Properties predicted by machine learning for known or invented materials:

We ran ML-r2SCAN+D3 on As$_{29}$Se$_{66}$S$_5$ glass (at.%) (remark: a learned potential made the glass) and found that its predicted bandgap without tail states is 1.64 eV.

We ran ML-r2SCAN+rVV10 on Si$_{0.83}$B$_{0.1}$Hf$_{0.07}$O$_{0.34}$N$_{1.07}$ glass (remark: a learned potential made the glass) and found that its modulus of elasticity in tension is 201 GPa.

We ran ML-DFT (r2SCAN) on a (010)-oriented surface of indium(II) sulfide (space group Pnnm, #58) (from the bulk band edges) and found that its ionization energy is 6.63 eV.

When the Sn–S antisite pair in Zn$_9$SnS$_{10}$ (space group C2, #5) (charge: 0) is calculated with ML-r2SCAN+rVV10, the site-exchange energy for two neighboring atoms is 3.72 eV.